Machine-learning estimates for known or invented materials (not simulated directly).

According to ML-r2SCAN+rVV10, TiCu2Se3 (space group P2_1/m) has a hyperbolic spectral bandwidth Δ(ħω) of 0.001 eV.

At the ML-r2SCAN level, Hf4N2SbAs (space group P-6m2) shows a hyperbolic spectral bandwidth Δ(ħω) of 0.000 eV.